# Output of a DFT surrogate for possibly hypothetical materials (not first-principles results)

Crystal & Space group & Functional & Remark & Result \\
\hline
SrPtAsO6 & P-31c & ML-r2SCAN meta-GGA & - & predicted band gap 0.00 eV \\
amorphous arsenic-tellurium-selenium (27 at.% As, 47 at.% Te and 26 at.% Se) & - & ML-r2SCAN+rVV10 & a learned potential made the glass & formation energy 0.07 eV/atom \\